Output of a DFT surrogate for known or invented materials

Na2Ni3F8 in C2/m
functional: ML-r2SCAN+U shifted to the HSE06 gap
predicted absorption onset relative to the band gap: 0.29 eV

Ba₆Sb₂PN in #20
functional: ML-r2SCAN+rVV10 shifted to the HSE06 gap
predicted absorption onset relative to the band gap: 0.13 eV

Na₂La₄Cu₄Se₉ (sodium lanthanum copper selenide) in #176
functional: ML-r2SCAN shifted to the HSE06 gap
predicted absorption onset relative to the band gap: 0.38 eV

SrCu2O3 in I41/amd
functional: ML-r2SCAN+U shifted to the HSE06 gap
predicted absorption onset relative to the band gap: 0.31 eV

MgMnI₄ (magnesium manganese iodide) in #12
functional: ML-r2SCAN+U+rVV10 shifted to the HSE06 gap
predicted absorption onset relative to the band gap: 0.57 eV

Sc₆WO₁₂ (scandium tungsten oxide) in #148
functional: ML-r2SCAN shifted to the HSE06 gap
predicted absorption onset relative to the band gap: 0.10 eV

Cs₂CuPdF₆ (cesium copper palladium fluoride) in #139
functional: ML-r2SCAN shifted to the HSE06 gap
predicted absorption onset relative to the band gap: 0.15 eV

Sr2Tl4HgPbBr12 in P1
functional: ML-r2SCAN shifted to the HSE06 gap with spin–orbit coupling
predicted absorption onset relative to the band gap: 0.10 eV